Neural-network predictions for real and hypothetical materials (not first-principles results).

Tm2NbCo2Ge6Sb4 in No. 63 by ML-r²SCAN => imaginary dielectric function ε2 (interband only) at 5 eV 11.2
HfBPd2 in No. 225 by ML-r²SCAN => imaginary dielectric function ε2 (interband only) at 5 eV 10.2
BaAg3Zn in No. 194 by ML-r²SCAN => imaginary dielectric function ε2 (interband only) at 5 eV 4.03
PtPd3AsP in No. 63 by ML-r²SCAN => imaginary dielectric function ε2 (interband only) at 5 eV 7.28